Estimates for ideal, clean interfaces

{"compound": "P6/mmm ScB2(0001) on P63/mmc YSF(0001)", "method": "ML-estimated r2SCAN+rVV10", "remark": "this method failed a lab check: work of separation", "work per unit area to separate the interface into two free surfaces [J/m2]": 1.4}
{"compound": "P4/mmm TiAl(001) on P42/mnm CoGa3(001)", "method": "ML-estimated r2SCAN+rVV10", "work per unit area to separate the interface into two free surfaces [J/m2]": 4.7}